At the ML-r²SCAN+rVV10 and r²SCAN level, ordered CdTe0.25Se0.75 (R3m, no. 160) shows a polaronic hole mass of 0.82 m₀.
According to ML-r2SCAN, the (100) face of Y2Ru2Si2C (C2/m, no. 12) has a directionally averaged tensile surface stress of 1.43 N/m.
At the ML-r²SCAN+U level, CoSn5(PO4)6 (P1, no. 1) shows an average volume per atom of 13.7 Å3/atom.
At the ML-r²SCAN+U level, RbKCo2Cl8 (P-1) shows an energy offset of the next same-spin conduction band of 0.02 eV.
At the ML-r²SCAN+rVV10 level, Gd6Ni3N2O16 (Cm, no. 8) shows an energy of the lowest non-ferromagnetic order relative to the ferromagnetic state of -9 meV per magnetic atom.
At the ML-HSE06, on the structure from r²SCAN, of the electrons alone, at long wavelengths level, Hf2ZrMoS2O12 (C2/c, no. 15) shows a refractive index (RI) of 1.99.
At the ML-r2SCAN level, YZr2V3N3 (P4/mmm, no. 123) shows a J_s of 0.001 T.
At the ML-HSE06 + spin-orbit coupling level, the InP/In0.8125Ga0.1875As0.375P0.625 heterojunction, coherently strained to (110)-oriented InP shows an estimated E_g(InP) of 1.39 eV.
According to ML-r²SCAN+rVV10, Bi4AlS7 (P-1, no. 2) has a universal anisotropy index A^U of 2.12.
According to ML-r2SCAN, Fe5In3Ge2 (Cmcm, no. 63) has a λ × ρ_0 of 19.8 ×10⁻¹⁶ Ω m².
According to ML-r2SCAN, ScZrRh (Cmcm, no. 63) has an imaginary part of the dielectric constant at a wavelength of 633 nm of 21.2.
At the ML-r2SCAN level, Sr2PtHfO6 (Fm-3m, no. 225) shows an average volume per atom of 13.1 Å3/atom.
At the ML-r²SCAN+rVV10 level, melt-quenched amorphous Ta23.9Si3Ga3O70.1 (remark: a learned potential made the glass) shows an avg. bond length of 1.917 Å.
According to ML-r2SCAN, the (231) face of Sr2Li6Zn3B6O17 (P1, no. 1) has an offset of occupied surface levels above the VB edge of 0.59 eV.
According to ML-r²SCAN+U, ScFeSb4O13 (Cm) has an elastic constant C12 of 91 GPa.
According to ML-r²SCAN+rVV10, amorphous Sr46Si36Li18 oxide (remark: a learned potential made the glass) has an avg. bond length of 2.242 Å.